All results below come from a machine-learned surrogate that estimates what the named method would give; none is a calculation or measurement. Some random noise has been added.

The ML-estimated HSE06 value of the association energy (energy released on pairing, with all species neutral) for Te occupying one Si site paired with the Zr-on-Si substitution at nearest-neighbour distance in Si (Fd-3m) is 1.7 eV.
For a system consisting of Pd at an interstitial site attached to the AlV complex in Si, the ML-estimated HSE06 interstitial detachment energy (cost of moving the added interstitial far from the cluster, all species neutral) is 3.4 eV.
For the pair binding strength (energy by which the neutral pair lies below its separate neutral constituents) for a pair of adjacent defects in SiGe comprising Nb substituting for Ge and a single Pd atom replacing Ge, the ML-estimated HSE06 value is 1.8 eV.
The value we adopt for the ML-estimated HSE06 binding energy of Mg at a site normally held by Si immediately neighbouring the Au interstitial in SiGe (F-43m) (remark: all defects neutral) is 1.80 eV.
If ML-estimated HSE06 is used for a single S3V defect in silicon, the resulting cluster binding energy (isolated neutral vacancy and dopants minus the neutral cluster) is 8.2 eV.
Turning to silicon with S on a host lattice site sitting right next to Ge on a host lattice site, the ML-estimated HSE06 association energy (energy released on pairing, with all species neutral) amounts to 0.2 eV.
Turning to the nearest-neighbour configuration of the Cu_Si substitutional defect and the Sc_Si substitutional defect in SiGe (F-43m), the ML-estimated HSE06 defect binding energy (pair and separate parts all uncharged, positive means bound) amounts to 0.63 eV.
Next is an interstitial B atom in the first coordination shell of vanadium substituting for Si in silicon (remark: all defects neutral), where ML-estimated HSE06 puts the defect-defect binding energy at 2.12 eV.
Going by ML-estimated HSE06, the binding energy of the added interstitial for a cluster of three Ge substituted next to a vacancy in Si (Fd-3m) with a single Zn interstitial attached (remark: all defects neutral) should be about 4.8 eV.
The ML-estimated HSE06 functional places the binding energy for an extra C atom between lattice sites as a nearest neighbour of the Sc-on-Ge substitution in SiGe, ordered as zinc blende (the real alloy is random) (remark: all defects neutral) at 2.4 eV.
Our ML-estimated HSE06 estimate of the binding energy (neutral pair relative to its separate neutral parts, positive if bound) for germanium containing substitutional Ta and an extra Cr atom between lattice sites as nearest neighbours is about 1.7 eV.
In the case of an extra Zn atom between lattice sites in the first coordination shell of a single Pd interstitial in Si, the defect binding energy (pair and separate parts all uncharged, positive means bound) from ML-estimated HSE06 is 1.14 eV.
